Estimates, from a fitted model

Recall that the ML-estimated C_11 of Cs5Cd3Br11 is 27 GPa. Recall that the ML-estimated C_11 of Ba3AlCd6Sb7 is 71 GPa. Recall that the ML-estimated C_11 of Zr11Os4 is 160 GPa. Recall that the ML-estimated C_11 of CrPdPt is 250 GPa. Recall that the ML-estimated C_11 of CaFI is 57 GPa.